Machine-learning estimates, not calculations

| Compound | Space group | Case | Functional | Remark | Result |
|---|---|---|---|---|---|
| 4H-carborundum | - | vanadium replacing silicon complexed with gallium replacing silicon | ML-HSE06 hybrid DFT | - | binding energy (positive if they attract) (Ga_Si(-1) + vanadium_Si(0) → Ga_Si–vanadium_Si(-1)) 0.13 eV |
| monoclinic ZrO2 | - | C_Zr-P_O pair | estimated HSE06 | shallow levels aren't counted | transition level above valence band (-1/-3) 4.56 eV |
| monoclinic HfO2 | - | nearest-neighbor pair of W on the Hf site and a W atom occupying a Hf site | estimated HSE06 | shallow levels aren't counted | transition level below conduction band (-2/-3) 0.18 eV |
| rutile GeO2 | - | C on the O site beside an As atom occupying a Ge site | surrogate HSE06 | shallow levels aren't counted | transition level above valence band (+3/+1) 1.49 eV |
| zinc-blende GaAs | - | complex of substitutional Sr on the Ga site and Sc at a site normally held by Ga at nearest-neighbour separation | estimated HSE06 | - | binding energy of the pair in charge state 0 0.05 eV |
| silicon | - | Cr_i-N_i pair | ML-HSE06 | - | binding energy (positive if they attract) (Fermi level at the conduction band's bottom) 1.89 eV |
| β-Ga2O3 | - | Si on O's site next to interstitial Cl | ML-estimated HSE06 | shallow levels aren't counted | -1/-2 ionization level above the VBM 4.16 eV |
| θ-Al2O3 | - | complex of the Nb-on-Al substitution and an empty Al lattice site at nearest-neighbour separation | ML-HSE06 | - | binding energy at E_F = the conduction band's bottom 0.01 eV |
| low quartz (SiO2) | - | As_Si-B_Si pair | surrogate HSE06 | - | binding energy of the +1 complex 0.28 eV |
| anatase TiO2 | I41/amd | nearest-neighbour configuration of Mg at a site normally held by Ti and one As atom in place of a host Ti atom | ML-HSE06 | - | binding energy (positive if they attract) (As_Ti(-1) + Mg_Ti(-2) → As_Ti–Mg_Ti(-3)) 0.03 eV |
| cubic BN | - | F on N's site next to Na on B's site | estimated HSE06 | - | binding energy (positive if they attract) (F_N(+1) + Na_B(-2) → F_N–Na_B(-1)) 3.93 eV |
| hafnon, HfSiO4 | - | Au atom at an interstitial site in the +3 charge state | estimated HSE06 | - | hopping barrier for long-range diffusion 0.97 eV |
| BeO | - | +1 state of N in interstitial configuration, wurtzite | surrogate HSE06 | - | migration barrier 2.59 eV |
| wurtzite AlN | - | 1NN complex of the Ge-on-Al substitution with one Br atom in place of a host N atom | ML-HSE06 | shallow levels aren't counted | transition level above valence band (+1/-1) 4.82 eV |
| wurtzite GaN | - | W replacing a Ga atom paired with an extra, interstitial Li atom | surrogate HSE06 | shallow levels aren't counted | position of the +2/+1 level above the VBM 2.36 eV |
| bixbyite In2O3 | Ia-3 | C on In's site next to interstitial vanadium (V, which isn't a vacancy) | surrogate HSE06 | - | association energy (C_In (q = +1) + vanadium_i (q = +2) ⇌ (C_In–vanadium_i) (q = +3), positive if bound) 0.95 eV |
| bixbyite Sc2O3 | - | V_O-K_i complex | estimated HSE06 | shallow levels aren't counted | (+1/0) level measured from the valence band maximum 4.97 eV |
| orthorhombic disilicon dinitride oxide | Cmc2₁ | vanadium interstitial migration, 1+ charge state | ML-predicted r2SCAN | - | migration barrier 0.58 eV |
| 2H-WS2 | - | Lu at the W position next to interstitial vanadium | ML-predicted hybrid DFT (HSE06) | - | binding energy (energy cost of separating the pair) for Fermi energy at the conduction band edge 0.42 eV |
| ZnSe | F-43m | zirconium migration by the vacancy mechanism, zinc-blende, on Zn's site, paired with a vacancy of Zn, charge -2 | ML-estimated r2SCAN | - | kinetic barrier to long-range diffusion 1.65 eV |